Throughout this document, values are a machine-learned model's estimates of what the named functional would produce, not calculations or measurements. Some random noise has been added.

With the surrogate HSE06 functional, the defect-pair binding energy (all species neutral, positive for attraction) for Li at a site normally held by Ge and Pd at a site normally held by Ge on neighbouring sites in SiGe (F-43m) works out to 0.7 eV.
Surrogate HSE06 | Si containing one Sc atom in an interstitial position attached to a vacancy with four Mg on neighbouring lattice sites | incremental binding energy (separate cluster and interstitial minus the combined complex, all neutral) | about 2.47 eV
The short answer is that the surrogate HSE06 binding energy (cost of moving the two defects far apart, all species neutral) for ZnS containing one Bi atom in place of a host S atom and substitutional Cl on the S site as nearest neighbours is 2.3 eV.
Modelling one Mn atom adsorbed on the sheet directly beside an adsorbed S atom in monolayer MoS2 (remark: all defects neutral) with surrogate HSE06, one finds that the defect-pair binding energy is 3.5 eV.
Note on the Li/Si(111) interface with Bi substituting for Si (remark: an idealized interface): minimum segregation energy (interface minus semiconductor interior, at the most favourable site) with surrogate r2SCAN is -1.92 eV.
The entry for interstitial Au at the interface between YGe and Si(001) (remark: an idealized interface) records the surrogate r2SCAN solute segregation energy (energy with the dopant at its preferred interface site less that with it in the semiconductor) as about -2.7 eV.
Surrogate HSE06 | a single Pd interstitial next to C on the O sublattice in TiO2 (P42/mnm) (remark: all defects neutral) | defect-defect binding energy | about 2.85 eV
The surrogate r2SCAN value of the dopant segregation energy (positive if the dopant prefers the semiconductor interior to every interface site) for the Sb_Si substitutional defect at the interface that Si(001) forms with PtGe2 (CaCl2 type) (remark: an idealized interface) is about -0.9 eV.
System: the Ag_Ge substitutional defect next to substitutional P on the Si site in SiGe (F-43m); functional: surrogate HSE06; pair binding strength (energy by which the neutral pair lies below its separate neutral constituents): 1.9 eV.
Property: segregation energy (energy change on moving the dopant from inside the semiconductor to its most stable interface site); system: the Pd_i defect sitting between the Sn film and the Si(111) surface (remark: an idealized interface); surrogate r2SCAN value: -2.0 eV.
